Properties predicted by machine learning:

ML-r²SCAN run on MgNb5B2 (space group I4/mcm), (211) surface finished: WF = 3.8 eV
ML-r²SCAN run on CaSn2P4 (space group I4/mmm), (211) surface finished: WF = 4.4 eV
ML-r²SCAN run on Au-Mn-Al compound Au₂MnAl (space group P4/mmm), (102)-oriented surface finished: WF = 4.6 eV
ML-r²SCAN run on Cr-Mn-Ni compound Cr₃MnNi₁₂ (space group P4/mmm), (110)-oriented surface finished: WF = 4.4 eV